- LaNi<sub>2</sub> in Pnma, (111) facet: ML-RPBE C adsorption energy (RPBE) 1.80 eV